{"compound": "Pt2HgAg", "space_group": "No. 187", "method": "ML-r2SCAN+rVV10", "bulk modulus K [GPa]": 173}
{"compound": "La2TiMn6Pt4", "space_group": "No. 146", "method": "ML-r2SCAN meta-GGA", "bulk modulus K [GPa]": 99}
{"compound": "Y2ScH6", "space_group": "No. 139", "method": "ML-r2SCAN meta-GGA", "bulk modulus K [GPa]": 88}
{"compound": "HfGeSi", "space_group": "No. 129", "method": "ML-r2SCAN meta-GGA", "bulk modulus K [GPa]": 127}
{"compound": "LaSn2Ge2Ir", "space_group": "Ama2", "method": "ML-r2SCAN meta-GGA", "bulk modulus K [GPa]": 89}
{"compound": "S7O6F30", "space_group": "P-1", "method": "ML-r2SCAN+rVV10", "bulk modulus K [GPa]": 11.5}
{"compound": "germanium dibromide", "space_group": "No. 186", "method": "ML-r2SCAN+rVV10", "bulk modulus K [GPa]": 18.7}
{"compound": "Y2Sc4Cu12Ag10Sb5", "space_group": "No. 6", "method": "ML-r2SCAN meta-GGA", "bulk modulus K [GPa]": 100}
{"compound": "Ag3ZnGa3", "space_group": "P63/m", "method": "ML-r2SCAN meta-GGA", "bulk modulus K [GPa]": 85}
{"compound": "Sc4Mg3Mn", "space_group": "No. 123", "method": "ML-DFT (PBEsol)", "bulk modulus K [GPa]": 56}
{"compound": "In3AsP2", "space_group": "No. 44", "method": "ML-r2SCAN+rVV10", "bulk modulus K [GPa]": 67}
{"compound": "Cu3Sb2As4", "space_group": "No. 107", "method": "ML-r2SCAN meta-GGA", "bulk modulus K [GPa]": 71}